Surrogate-model predictions

1. HfO2 (Pca21), single Lu atom replacing Hf and the N interstitial on neighbouring sites: estimated HSE06 binding energy evaluated at the conduction band's bottom -0.02 eV
2. alpha-quartz SiO2 (P3221), P-on-O substitution and interstitial O side by side: surrogate HSE06 binding energy (positive if they attract) (between neutral defects) 4.23 eV
3. wurtzite BeO, Cl_O-Co_i pair: ML-estimated HSE06 energy lowering upon pairing, Cl_O(+1) + Co_i(-1) → Cl_O–Co_i(0) 1.95 eV
4. 4H-SiC (P63mc), 1NN complex of the Ag_C substitutional defect with a single Al atom replacing Si: ML-estimated HSE06 association energy for Ag_C(+2) + Al_Si(-1) → Ag_C–Al_Si(+1) 1.62 eV
5. α-CaF2, B_Ca substitutional defect and Si occupying one F site on neighbouring sites: ML-estimated HSE06 binding energy in the neutral charge state 5.94 eV
6. wurtzite GaN (P63mc), phosphorus on the gallium site beside a Mn_Ga substitution: ML-HSE06 binding energy for Mn_Ga(-1) + P_Ga(+2) → Mn_Ga–P_Ga(+1) 1.15 eV
7. hexagonal La2O3, Sc on the La sublattice and interstitial Na on neighbouring sites: ML-HSE06 pair binding energy (Sc_La(-1) + Na_i(+1) → Sc_La–Na_i(0)) 0.5 eV
8. β-Si3N4, C substituting for N as a nearest neighbour of Se occupying one N site: ML-predicted HSE06 binding energy for all-neutral constituents 3.61 eV
9. zinc-blende ZnS (F-43m), vacant S site beside a Hf atom occupying a Zn site: ML-estimated HSE06 fixed-charge binding energy for Hf_Zn(+2) + v_S(+2) → Hf_Zn–v_S(+4) -1.66 eV
10. β-Ga2O3, nearest-neighbour pair of a single F interstitial and C occupying one O site: ML-estimated HSE06 complex binding energy for total charge -1 0.61 eV
11. diamond cubic Si (Fd-3m), extra, interstitial cobalt atom next to interstitial hydrogen: surrogate HSE06 binding energy when E_F lies at the conduction band's bottom 1.21 eV
12. zinc-blende InP (F-43m), B on In's site next to La on In's site: ML-estimated HSE06 energy lowering upon pairing, B_In(0) + La_In(0) → B_In–La_In(0) 0.25 eV
13. zinc-blende GaSb (F-43m), interstitial Cl next to interstitial Cu: ML-estimated HSE06 pair binding energy (Cl_i(+1) + Cu_i(+1) → Cl_i–Cu_i(+2)) 0 eV
14. zinc-blende GaAs, Al_Ga-S_As pair: ML-predicted HSE06 binding energy (positive if they attract) (Al_Ga(0) + S_As(+1) → Al_Ga–S_As(+1)) 0.07 eV
15. HfZrO4 (Pc), complex of a Fe_Zr substitution and Re in place of one Zr atom, an ordered alloy: ML-estimated HSE06 fixed-charge binding energy (q = +1) 0.48 eV
16. rhombohedral LaAlO3 (R-3c), Zr_Al substitutional defect and the H interstitial on neighbouring sites: estimated HSE06 binding energy (Fermi level at the conduction band's bottom) 0.71 eV
17. monoclinic ZrO2, interstitial Co and Si substituting for Zr side by side: ML-predicted HSE06 binding energy associated with Si_Zr(0) + Co_i(+2) → Si_Zr–Co_i(+2) 0.97 eV
18. cubic diamond (C), N on C's site next to Ru on C's site: estimated HSE06 binding energy, neutral complex from neutral partners 3.03 eV
19. zinc-blende SiGe (F-43m), complex of an extra, interstitial Ni atom and a Ni_i interstitial, an ordered alloy: ML-HSE06 complex binding energy with E_F at mid-gap 0.22 eV
20. orthorhombic Si2N2O, Ga_O-Cr_i pair: surrogate HSE06 binding energy with the Fermi level at the valence band's top -1.54 eV
21. In0.5Ga0.5As, with In and Ga in alternate (001) planes (the real alloy is mostly random), nearest-neighbour configuration of Sr on the In sublattice and the Mg-on-In substitution: surrogate HSE06 binding energy for E_F pinned at mid-gap -0.27 eV
22. zinc-blende CdTe (F-43m), Ge occupying one Cd site next to Zr substituting for Cd: ML-predicted HSE06 binding energy for all-neutral constituents 0.27 eV
23. wurtzite ZnO (P63mc), C_O substitutional defect and the Fe_i defect on neighbouring sites: ML-estimated HSE06 pair binding energy at total charge 0 1.62 eV
24. bixbyite In2O3, complex of Ti at a site normally held by In and the Lu-on-In substitution at nearest-neighbour separation: ML-HSE06 pair binding energy at total charge +1 0.07 eV